Machine-learning estimates, not calculations

Compound	Method	W_sep [J m⁻²]
Cmc21 potassium triselenide (010)/P42/nmc zirconia(001) stack	surrogate r2SCAN+rVV10	0.53